Machine-learning estimates (not simulated directly).

With ML-r2SCAN meta-GGA, we obtain for the Ni3Ge/BeTe(001) metal-semiconductor junction an energy per unit interface area of 1.33 J m-2.

Calculations on lithium metaaluminate (space group No. 61) with ML-r2SCAN meta-GGA (remark: without LO-TO splitting) yield an ω_max(Γ) of 897 cm^-1.

Calculations on melt-quenched amorphous Si0.54La0.29Ti0.17O1.86 with ML-r²SCAN+rVV10 (remark: a learned potential made the glass) yield a ΔE_f of -3.28 eV atom⁻¹.

Calculations on PdAu4 (space group No. 166) with ML-r2SCAN meta-GGA yield a formation energy of -0.03 eV atom⁻¹.

Calculations on the TiCu/β-Ga2O3(-201) metal-semiconductor junction with ML-r²SCAN with HSE06 band edges (remark: this method failed a lab check) yield an electron barrier height of -0.29 eV.

With ML-r2SCAN meta-GGA, we obtain for ScNiAuIn (space group No. 216) an intraband plasma frequency of 5.49 eV.

Calculations on Ca3Ir7B2 (space group No. 166) with ML-r2SCAN meta-GGA yield a shear modulus G of 77 GPa.

Calculations on melt-quenched amorphous W0.6Nb0.07S0.33 with ML-r²SCAN+rVV10 (remark: a learned potential made the glass) yield a ρ of 13.39 g/cm^3.